Note: every value here is a machine-learned estimate of the named method's result; none was calculated or measured. Some random noise has been added.

The ML-predicted r2SCAN+rVV10 data give the work of separation (relaxed separated slabs minus the joined interface, per unit area, with the impurity on its preferred side) for N-terminated tungsten carbide-structured tantalum nitride (10-12) coated with copper(111), with a sheet density of 5.8e14 F atoms per cm² at the boundary (remark: this method has passed no lab check, and failed one on pairs that react) as about 0.3 J m⁻².
In the case of the dopant-decorated vacancy Al2BeV in diamond-cubic Ge (Fd-3m), the vacancy-dopant cluster binding energy (amount by which the neutral cluster lies below all its isolated neutral parts) from ML-predicted HSE is 1.72 eV.
For the (Bi_Si + Ta_i) complex in zinc blende SiGe (ordered mixed crystal), the binding energy (positive if they attract) (between neutral defects) at the ML-predicted HSE level of theory is about -0.3 eV.
With the ML-predicted r²SCAN functional, the interfacial segregation energy (energy at the preferred interface site, taking the semiconductor interior as zero) for interstitial Co at the interface between aluminum and silicon(110) (remark: an idealized interface) works out to -2.59 eV.
Method: ML-predicted HSE; property: pair binding energy for neutral defects (positive means attraction); structure: a Li–H defect pair (Li(i)–H(i)) in silicon-I; value: about 0.4 eV.
Next is the Sb-on-Si substitution at the boundary between silicon(100) and a film of titanium monoantimonide (relaxed from COD 1531830) (remark: an idealized interface), where ML-predicted r²SCAN puts the best-site segregation energy at about -1.4 eV.
